Machine-learning estimates, not calculations

formula & theory & remark & work of separation [J/m²] \\
\hline
WC(10-10) (P-6m2)/NdS₂(100) (P2₁/c) interface & surrogate r²SCAN+rVV10 & this method failed a lab check: work of separation & 1.62 \\
Fd-3m PrPt2(111) on R3m InSe(0001) & surrogate r²SCAN+rVV10 & this method failed a lab check: work of separation & 1.42 \\
NbSe₂(0001) (P6₃/mmc)/CaO₂H₂(0001) (P-3m1) interface & surrogate r²SCAN+rVV10 & this method failed a lab check: work of separation & 0.35 \\
Sr(111) on TiO2-ended SrTiO3(001) (cubic perovskite structure) & surrogate r²SCAN+rVV10 & this method failed a lab check: a work of adhesion's change between two substrates & 2.09 \\
FePd(001) (P4/mmm)/GaAs(111)B (F-43m) interface & surrogate r²SCAN+rVV10 & this method failed a lab check: work of separation & 2.61 \\
SrP(10-10) (P-62m)/UO₃(110) (Pm-3m) interface & surrogate r²SCAN+rVV10 & - & 1.93 \\
OsSi(100) (P2₁3)/Sr₄P₂O(001) (I4/mmm) interface & surrogate r²SCAN+rVV10 & - & 2.55 \\
PtTe(0001) (R-3m)/LaSF(001) (P4/nmm) interface & surrogate r²SCAN+rVV10 & this method failed a lab check: work of separation & 0.36 \\
Lu(10-10) (P6₃/mmc)/MoSi₂(101) (I4/mmm) interface & surrogate r²SCAN+rVV10 & - & 3.53 \\
Co(110) (Fm-3m)/ZrS(001) (P4/nmm) interface & surrogate r²SCAN+rVV10 & - & 2.17 \\
Co₂Si(100) (Pnma)/Sr₃SnO(110) (Pm-3m) interface & surrogate r²SCAN+rVV10 & - & 1.76 \\
LaAlO₃(110) (Pm-3m)/GdGaO₃(100) (Pnma) interface & surrogate r²SCAN+rVV10 & - & 3.4 \\
Ta₂Si(101) (I4/mcm)/SrMg₂As₂(0001) (P-3m1) interface & surrogate r²SCAN+rVV10 & this method failed a lab check: work of separation & 1.84 \\
YPd₃(100) (Pm-3m)/Cu₃NbSe₄(100) (P-43m) interface & surrogate r²SCAN+rVV10 & this method failed a lab check: work of separation & 1.55 \\
Y₅Si₃(10-10) (P6₃/mcm)/Pd(111) (Fm-3m) interface & surrogate r²SCAN+rVV10 & - & 4.29 \\
CaMoO₄(001) (I4₁/a)/ScF₃(100) (Pm-3m) interface & surrogate r²SCAN+rVV10 & - & 0.83 \\
Ni₃S₂(10-11) (R32)/MoO₂(010) (P2₁/c) interface & surrogate r²SCAN+rVV10 & - & 0.69 \\
CaMoO₄(001) (I4₁/a)/HfZrO₄(001) (P-1) [baddeleyite (001)] interface & surrogate r²SCAN+rVV10 & - & 2.26 \\
V(110)–MgGa₂O₄(001) (spinel structure) interface & surrogate r²SCAN+rVV10 & this method failed a lab check: a work of adhesion's change between two substrates & 1.88 \\
Ta₂C(0001) (P-3m1)/TiSb₂(112) (I4/mcm) interface & surrogate r²SCAN+rVV10 & - & 3.67 \\
Pt(111) (Fm-3m)/AgTaF₆(001) (P4₂/mcm) interface & surrogate r²SCAN+rVV10 & this method failed a lab check: work of separation & 0.89 \\
BaZnOS(110) (Cmcm)/LaYO₃(110) (Pnma) interface & surrogate r²SCAN+rVV10 & - & 1.52 \\
CoSn₂(101) (I4/mcm)/VB(010) (Cmcm) interface & surrogate r²SCAN+rVV10 & - & 3.13 \\
LaSb(100) (Fm-3m)/Mg₂SiO₄(100) (Pnma) interface & surrogate r²SCAN+rVV10 & this method failed a lab check: work of separation & 1.04 \\